Surrogate-model predictions for known or invented materials.

PtBa2Se(11-26) slab (R-3m) by ML-r2SCAN meta-GGA → ionization potential (IP) 3.91 eV
Sn2HgMgP4(100) slab (I-42m) by ML-r²SCAN+rVV10 → ionization potential (IP) 5.37 eV
ReLaO4F2(100) slab (P21/c) by ML-r²SCAN+rVV10 → ionization potential (IP) 8.91 eV
RbCN (R3m), (11-20) surface by ML-r2SCAN meta-GGA → ionization potential (IP) 6.01 eV
HfO2(111) slab (P42/mnm) by ML-r2SCAN meta-GGA → ionization potential (IP) 7.10 eV
ZnMg3Te4 (R3m), (11-20) surface by ML-r²SCAN+rVV10 → ionization potential (IP) 5.88 eV
Bi2LaO4I(111) slab (P4/mmm) by ML-r2SCAN meta-GGA → ionization potential (IP) 5.53 eV
K3GeTe3(11-1) slab (C2/c) by ML-r²SCAN+rVV10 → ionization potential (IP) 3.91 eV
Cd2Zn3Se5 (I-4m2), (001) surface by ML-r2SCAN meta-GGA → ionization potential (IP) 5.69 eV
SrCl2(100) slab (Fm-3m) by ML-r2SCAN meta-GGA → ionization potential (IP) 7.48 eV
Ba4Cd2Hf3O10S2 (P21/c), (100) surface by ML-r2SCAN meta-GGA → ionization potential (IP) 5.65 eV
Ni7LiO8(001) slab (Cmmm) by ML-r2SCAN meta-GGA → ionization potential (IP) 4.50 eV
SrF2(100) slab (Pbcn) by ML-r²SCAN+rVV10 → ionization potential (IP) 7.96 eV
Ta2LaSrO3N3(100) slab (Pmc21) by ML-r2SCAN meta-GGA → ionization potential (IP) 3.71 eV
TaLiN2(120) slab (Pna21) by ML-r²SCAN+rVV10 → ionization potential (IP) 4.38 eV
UY6O12(0001) slab (R-3) by ML-r2SCAN meta-GGA → ionization potential (IP) 6.06 eV
Ta2Zr3Zn2O13(12-1) slab (P-1) by ML-r2SCAN meta-GGA → ionization potential (IP) 7.13 eV
Ca3Al2O6 (C2/c), (100) surface by ML-r2SCAN meta-GGA → ionization potential (IP) 4.96 eV
NbTiZn2O5N(-113) slab (P-1) by ML-r2SCAN meta-GGA → ionization potential (IP) 6.47 eV
CdF3S4(011) slab (Amm2) by ML-r²SCAN+rVV10 → ionization potential (IP) 6.28 eV
SnCs2GeAs3(001) slab (P-4m2) by ML-r²SCAN+rVV10 → ionization potential (IP) 2.08 eV
AlTaMoO6 (Cmmm), (131) surface by ML-r²SCAN+rVV10 → ionization potential (IP) 5.47 eV
MoZn2V2Er2O13(010) slab (P2/c) by ML-r²SCAN+U (remark: 4f levels left out) → ionization potential (IP) 7.42 eV
AmNaSi2O6(010) slab (P-1) by ML-r2SCAN meta-GGA → ionization potential (IP) 4.27 eV